However they are worded, all statements below give machine-learned estimates of the named method's results, not calculations or measurements. Some random noise has been added.

The short answer is that the surrogate hybrid DFT (HSE06) binding energy (positive if they attract) (between neutral defects) for a nearest-neighbor Liᵢ–Feᵢ pair in Si is about 1.0 eV.
Note that the surrogate DFT (r2SCAN) segregation energy (dopant energy at the best interface site minus that inside the semiconductor) for gold at an interstitial site at the buried interface of Cu (fcc)-covered Si (001) (remark: an idealized interface) is -2.5 eV.
Method: surrogate DFT (r2SCAN); property: segregation energy (best interface site versus semiconductor bulk, negative values favour pile-up); structure: ruthenium at an interstitial site at the buried interface of VGe2 (CrSi2 type)-covered Si (110) (remark: an idealized interface); value: -1.95 eV.
Here the pairing energy (neutral defects, energy cost of separating the pair) for a nearest-neighbor Pt_i–N_i pair in cuprite Cu2O is given by surrogate hybrid DFT (HSE06) as 2.97 eV.
Entry for the Re/SiGe (001) interface with phosphorus on a host lattice site (remark: an idealized interface): surrogate DFT (r2SCAN) segregation energy = about -1.69 eV.
Using surrogate r2SCAN+rVV10, we find that the relaxed separation work for Ag (111) in contact with Ta3N5 (011) across an interface containing an amount of hydrogen equivalent to 1/2 ML (remark: this method failed its lab check) is 0.5 J m⁻².
We consider a film of Ag (111) on C49-type TiSi2 (001) with boron at a coverage of 3/4 ML at the interface (remark: not checked against measurements), for which the surrogate DFT (r2SCAN) relaxed work of separation (cost per unit area of detaching the film, with the impurity on the more favourable face) is 1.57 J m⁻².
The surrogate DFT (r2SCAN) data give the segregation energy (negative when the best interface site is more stable than a site inside the semiconductor) for Cr on Ge (001) with the Te_Ge substitutional defect at the interface (remark: an idealized interface) as -2.7 eV.
We report the surrogate DFT (r2SCAN) bulk-to-interface transfer energy (dopant energy at the best interface site minus that in the semiconductor) for an interstitial oxygen atom at the interface of amorphous Al2Hf2O7 on Si (001) (remark: an idealized interface; a learned potential made the glass) as -1.36 eV.
In this work, the E_b (neutral defects, energy released on pairing) for Ba on Cu's site next to C on Cu's site in Cu2O (Pn-3m) at the surrogate hybrid DFT (HSE06) level is 1.1 eV.
If you need the total binding energy (fully separated minus clustered, neutral charge states throughout) for a cluster of one Zn and one Sn substituted next to a vacancy in diamond-cubic Ge (Fd-3m), surrogate hybrid DFT (HSE06) gives 1.79 eV.
Method: surrogate DFT (r2SCAN); property: segregation energy (energy change on moving the dopant from inside the semiconductor to its most stable interface site); structure: the Co_i defect at the interface of MoSi2 on Ge (110) (remark: an idealized interface); value: -2.07 eV.
The entry for the Re-Be pair (Re_Si–Be_Si) in Si-I records the surrogate hybrid DFT (HSE06) complex binding energy (> 0 is attractive) for neutral pair from neutral constituents as 0.47 eV.
Estimated dopant segregation energy (best interface site relative to the semiconductor interior, negative if the interface is preferred) for an extra vanadium atom between lattice sites where RhGe (MnP type) meets SiGe (110) (remark: an idealized interface) (surrogate DFT (r2SCAN)): about -1.9 eV.
The surrogate r2SCAN+rVV10 result for the work of separation after relaxation of the Au (111)/IrO2 (110) interface after the addition of a sheet density of 4.2e14 sulfur atoms per cm² (remark: this method has passed no lab check, and failed one on pairs that react) is 1.0 J m⁻².
Note on a defect pair of substitutional Cd on the In site and substitutional Mg on the In site in indium phosphide: binding energy E_b (neutral defects, energy cost of separating the pair) with surrogate hybrid DFT (HSE06) is 0.13 eV.
The binding energy (positive if they attract) (between neutral defects) obtained with surrogate hybrid DFT (HSE06) for the Al–Mn complex (Al(i)–Mn(Hf)) in zircon-type HfSiO4 is 8.0 eV.
